According to ML-r²SCAN, an isolated Ga solute atom in Fe (Fm$\bar{3}$m) has a solution enthalpy referenced to the pure solute element of -0.40 eV. According to ML-HSE06, on the structure from r2SCAN, BAlO$_3$ (Pnma) has a high-frequency dielectric constant (HSE06) of 2.95.